Estimated by a model fitted to DFT

ML-estimated r2SCAN+rVV10 gives rhombohedral Sr2NI(10-14) grown on orthorhombic PbCl2(001) an ideal work of separation of 0.54 J/m². ML-estimated r2SCAN+rVV10 predicts that orthorhombic HfSi2(021) grown on orthorhombic PtSi(011) has an ideal work of separation of 2.24 J/m². ML-estimated r2SCAN+rVV10 gives the C(110) (diamond structure)–Pt3Sn(111) interface (remark: this method failed its lab check) an ideal work of separation of 3.09 J/m². ML-estimated r2SCAN+rVV10 gives orthorhombic ScGe2(021) grown on orthorhombic Nb5B6(010) an ideal work of separation of 3.89 J/m².